In place of calculations or measurements, all entries below give a machine-learned model's estimate of what the named method would yield. Some random noise has been added.

Based on ML-HSE, the E_bind (neutral pair from neutral constituents, positive if bound) for the Nb-vacancy pair (Nb_Zn–V_Se) in zinc-blende ZnSe (F-43m, #216) is estimated at about 1.2 eV.
[ML-HSE] The binding energy E_b (energy released on pairing) for neutral defects for a pair made of a Zr monovacancy and a Na substitutional on Zr in ordered Hf0.5Zr0.5O2 (Pc, no. 7, ordered alloy) is 0.2 eV.
We consider As on Se's site next to C on W's site in 2H-WSe2 (P63/mmc), for which the ML-HSE E_bind (isolated defects minus complex) for neutral pair from neutral constituents is 0.9 eV.
The pairing energy (isolated neutral defects minus neutral pair, positive if bound) for one molybdenum atom adsorbed on the sheet in the first coordination shell of a single vanadium adatom in 1L-WSe₂, according to ML-HSE, is 2.5 eV.
If you need the binding energy (neutral pair from neutral constituents, energy cost of separating the pair) for a nearest-neighbor Bi_{P}–W_{i} pair in zinc-blende gallium(III) phosphide, ML-HSE gives 0.6 eV.
The binding energy (drop in energy from two distant neutral defects to one neutral pair) obtained with ML-HSE for a defect pair in 1L-WS₂ with the Mn_W substitutional defect next to a vacancy on the W sublattice is 1.18 eV.
Within ML-HSE, the defect-defect binding energy for an adsorbed ruthenium atom captured by the V_W defect in 1L-WSe₂ (remark: all defects neutral) comes to about 5.4 eV.
Applied to a pair made of an aluminum interstitial and oxygen-site sulfur in theta-aluminum oxide, ML-HSE gives the binding energy Eb for neutral defects (positive = bound) as -0.1 eV.
ML-HSE complex binding energy (> 0 is attractive) for neutral defects for the (Si_As + Cl_As) complex in zinc-blende BAs: 1.66 eV.
When an Ag interstitial defect next to a native B interstitial in zinc-blende boron arsenide is treated with ML-HSE, the binding energy (positive if they attract) (between neutral defects) is about 1.3 eV.
ML-HSE predicts the E<sub>b</sub> (> 0 is attractive) for neutral pair from neutral constituents for Bi on O's site next to Cu on Ge's site in alpha-quartz GeO2 (P3121) to be 4.4 eV.
This section concerns a Sb–Zn defect pair (Sb_Al–Zn_i) in wurtzite AlN, whose binding energy (positive if they attract) (between neutral defects) in ML-HSE is -0.2 eV.
We report the ML-HSE association energy for neutral defects (energy released on pairing) for the H-Be pair (H<sub>i</sub>–Be<sub>Cu</sub>) in cuprous oxide (Pn-3m) as 1.6 eV.
Question: For a Sb–Fe defect pair (Sb_N–Fe_i) in c-BN, what is the association energy (neutral pair from neutral constituents, energy released on pairing) in ML-HSE? Answer: about 0.2 eV.
As for Br on As's site next to Zr on Ga's site in zinc-blende GaAs (F-43m), the binding energy of the complex (neutral pair from neutral constituents, > 0 is attractive) with ML-HSE comes out at 0.2 eV.
Based on ML-HSE, the Eb (neutral pair from neutral constituents, isolated defects minus complex) for the Alᵢ-Feᵢ associate in CuAu-I ordered In₀.₅Ga₀.₅As (atomically ordered alloy) is estimated at 1.15 eV.
